Lu3Y on amorphous SiO2 was studied in ML-r2SCAN (remark: a learned potential made the glass), where its unrelaxed work of separation equals 3.82 J/m².
Within ML-r2SCAN, the crystalline HfAlC2/HfO2 interface (remark: a learned potential made the glass) is found to have a unrelaxed work of separation of 3.27 J/m².
the crystalline Zn3Ru/SiO2 interface was studied in ML-r2SCAN (remark: a learned potential made the glass), where its unrelaxed work of separation equals 0.40 J/m².
Within ML-r2SCAN, the N3Ru/Al2O3 interface (remark: a learned potential made the glass) is found to have a unrelaxed work of separation of 1.25 J/m².
Within ML-r2SCAN, the Au3Al/SiO2 interface (remark: a learned potential made the glass) is found to have a unrelaxed work of separation of 0.29 J/m².
Within ML-r2SCAN, Ru3Mo on amorphous ZrO2 (remark: a learned potential made the glass) is found to have a unrelaxed work of separation of 2.34 J/m².
Ir3Y on amorphous ZrO2 was studied in ML-r2SCAN (remark: a learned potential made the glass), where its unrelaxed work of separation equals 3.19 J/m².
Within ML-r2SCAN, the Co3Al/Al2O3 interface, with 7 interfacial O atoms per nm² (remark: a learned potential made the glass) is found to have a unrelaxed work of separation of 2.72 J/m².